These calculated values have been blurred a little, so none is exact

{"formula": "wurtzite GaN", "sg": "P63mc", "case": "Zn on Ga's site next to interstitial Ga", "xc": "approximate HSE06", "remark": "Zn_Ga–Ga_i(0) has rearranged away from the named sites", "binding energy (positive if they attract) (Zn_Ga(-1) + Ga_i(+1) → Zn_Ga–Ga_i(0)) [eV]": 1.23}
{"formula": "m-HfO2", "case": "Lu_{Hf}–La_{Hf}", "xc": "approximate HSE06", "binding energy (positive if they attract) (La_Hf(-1) + Lu_Hf(-1) → La_Hf–Lu_Hf(-2)) [eV]": 0.01}
{"formula": "theta-Al2O3", "case": "N_{O}–Ga_{Al}", "xc": "approximate HSE06", "binding energy (positive if they attract) (Ga_Al(0) + N_O(-1) → Ga_Al–N_O(-1)) [eV]": 0.14}
{"formula": "ordered Hf0.5Zr0.5O2", "sg": "Pc, monoclinic", "case": "Sr_{Hf}–C_{O}, an ordered alloy", "xc": "approximate HSE06", "remark": "the host may rearrange around C_O–Sr_Hf(+2); the host may rearrange around C_O(+4)", "binding energy (positive if they attract) (C_O(+4) + Sr_Hf(-2) → C_O–Sr_Hf(+2)) [eV]": 1.17}
{"formula": "4H-SiC", "case": "O_{C}–Mg_{Si}", "xc": "approximate HSE06", "binding energy (positive if they attract) (Mg_Si(-2) + O_C(+2) → Mg_Si–O_C(0)) [eV]": 3.73}
{"formula": "zinc-blende SiGe", "sg": "F-43m", "case": "P on Si's site next to P on Si's site, an ordered alloy", "xc": "approximate HSE06", "remark": "P_Si–P_Si(+2) can rearrange into a lower defect; P_Si–P_Si can rearrange into a lower defect; P_Si(+1) can rearrange into a lower defect", "binding energy (positive if they attract) (Fermi level at the valence band's top) [eV]": -0.1}
{"formula": "monoclinic ZrO2", "sg": "P21/c", "case": "Ge on Zr's site next to Si on Zr's site", "xc": "approximate HSE06", "binding energy (positive if they attract) (Ge_Zr(0) + Si_Zr(+1) → Ge_Zr–Si_Zr(+1)) [eV]": 0.89}